Properties predicted by machine learning for real and hypothetical materials

We ran ML-hybrid DFT (HSE06) on amorphous silicon tantalum oxynitride (Si0.72Ta0.28O1.07N0.713) (remark: a learned potential made the glass) and found that its predicted gap with tail states is 3.23 eV.
We ran ML-hybrid DFT (HSE06) on amorphous S0.41As0.27Ge0.26Se0.06 (remark: a learned potential made the glass) and found that its predicted gap without tail states is 2.23 eV.
When amorphous Si34Al34Sc24Mg8 oxynitride with 13% N is calculated with ML-DFT (r2SCAN) (remark: a learned potential made the glass), the predicted gap with tail states is 3.50 eV.
We ran ML-hybrid DFT (HSE06) on amorphous silicon aluminum scandium oxynitride (Si0.87Al0.08Sc0.05O1.008N0.618) (remark: a learned potential made the glass) and found that its predicted gap with tail states is 4.30 eV.
We ran ML-hybrid DFT (HSE06) on amorphous Te0.94Ge0.06 (remark: a learned potential made the glass) and found that its predicted gap without tail states is 1.12 eV.
When amorphous Ge0.52Se0.48 is calculated with ML-hybrid DFT (HSE06) (remark: a learned potential made the glass), the predicted gap without tail states is 1.76 eV.
When amorphous Te0.53Ge0.41Sb0.06 is calculated with ML-r2SCAN+D3 (remark: a learned potential made the glass), the predicted gap without tail states is 0.94 eV.
When amorphous As0.4Se0.34Ge0.26 is calculated with ML-hybrid DFT (HSE06) (remark: a learned potential made the glass), the predicted gap without tail states is 1.81 eV.
When amorphous Se0.79Si0.21 is calculated with ML-r2SCAN+D3 (remark: a learned potential made the glass), the predicted gap without tail states is 1.97 eV.
We ran ML-r2SCAN+D3 on amorphous S0.6Ge0.23As0.17 (remark: a learned potential made the glass) and found that its predicted gap without tail states is 2.21 eV.
When amorphous Ge10Se81Sb9 is calculated with ML-hybrid DFT (HSE06) (remark: a learned potential made the glass), the predicted gap without tail states is 2.00 eV.
We ran ML-hybrid DFT (HSE06) on amorphous Mg0.57Si0.27Al0.1Ta0.06O1.41 (remark: a learned potential made the glass) and found that its predicted gap with tail states is 5.22 eV.
We ran ML-r2SCAN+D3 on amorphous Se0.36Ge0.24Ni0.15Ga0.15Te0.1 (remark: a learned potential made the glass) and found that its predicted gap without tail states is 1.53 eV.
When amorphous Se75Sc25 oxynitride with 37% N is calculated with ML-DFT (r2SCAN) (remark: a learned potential made the glass), the predicted gap with tail states is 2.32 eV.
When amorphous As85Y15 oxynitride with 23% N is calculated with ML-DFT (r2SCAN) (remark: a learned potential made the glass), the predicted gap with tail states is 2.70 eV.
We ran ML-r2SCAN+D3 on amorphous Te0.88As0.04Ge0.04Si0.04 (remark: a learned potential made the glass) and found that its predicted gap without tail states is 0.91 eV.
When amorphous silicon aluminum oxynitride (Si0.75Al0.25O1.738N0.091) is calculated with ML-hybrid DFT (HSE06) (remark: a learned potential made the glass), the predicted gap with tail states is 5.43 eV.
When amorphous silicon aluminum oxynitride (Si0.98Al0.02O1.599N0.26) is calculated with ML-hybrid DFT (HSE06) (remark: a learned potential made the glass), the predicted gap with tail states is 5.15 eV.
When amorphous magnesium germanium oxynitride (Mg0.56Ge0.44O1.294N0.097) is calculated with ML-hybrid DFT (HSE06) (remark: a learned potential made the glass), the predicted gap with tail states is 4.12 eV.
We ran ML-r2SCAN+D3 on amorphous Te0.62As0.23Ga0.15 (remark: a learned potential made the glass) and found that its predicted gap without tail states is 1.01 eV.
We ran ML-DFT (r2SCAN) on amorphous La0.6B0.4Ox (remark: a learned potential made the glass) and found that its predicted gap with tail states is 4.24 eV.
When amorphous S0.75Si0.18Ge0.07 is calculated with ML-hybrid DFT (HSE06) (remark: a learned potential made the glass), the predicted gap without tail states is 3.43 eV.
When amorphous Y0.56Si0.34Sr0.1O1.62 is calculated with ML-hybrid DFT (HSE06) (remark: a learned potential made the glass), the predicted gap with tail states is 5.39 eV.
When amorphous S0.74Ga0.17Ge0.09 is calculated with ML-hybrid DFT (HSE06) (remark: a learned potential made the glass), the predicted gap without tail states is 2.54 eV.